Estimates, from a fitted model

For each compound: ML-estimated hardness [GPa]; ML-estimated volume per atom [Å³]; ML-estimated Young's modulus [gigapascals]
ZrNbFe, 7.8 17.1 143
Cu2Rh3S2, 3.55 14.5 128
Ca6Co8CuO19, 8.3 10.6 178
Mn1.5Fe1.5Ge, 5.4 12.4 177
TaAl2.94Sn0.06, 3.62 15.9 238
Ni2B4Mo, 14.6 8.4 381
SiTi3, 11.5 15.9 185
TiVZr (space group Im-3m, No. 229), 2.96 18.3 72
Ga6Ti5, 5.0 16.0 186
Ni0.9Mo0.1, 3.20 11.3 241
Gd3FeSi2, 5.3 22 111
Au3B, 3.40 14.7 79
Hf2Mo3, 6.0 18.0 183
Gd5Pb2.94In0.06, 2.08 30 76
AsCu, 2.46 16.4 76
GaTiZr2, 7.6 19.7 106
CaCuDyS3, 2.89 21 86
Ti0.89V0.11C, 31.7 10.3 464
Al2Ni2Y, 5.8 16.4 122